Estimates for ideal, clean interfaces

When SrMg$_2$As$_2$ (0001) (P$\bar{3}$m1) with a CaF$_2$ (111) (Fm$\bar{3}$m) overlayer is calculated with ML-r²SCAN+rVV10, the work of separation is 0.51 J/m².

When Cmcm CrB(010) on P4/mbm V3B2(100) is calculated with ML-r²SCAN+rVV10, the work of separation is 6.46 J/m².

When LiF (100) (Fm$\bar{3}$m) with a MgO (100) (Fm$\bar{3}$m) overlayer is calculated with ML-r²SCAN+rVV10, the work of separation is 0.39 J/m².

When Hf$_2$Si (101) (I4/mcm) with a ThN (100) (Fm$\bar{3}$m) overlayer is calculated with ML-r²SCAN+rVV10, the work of separation is 2.32 J/m².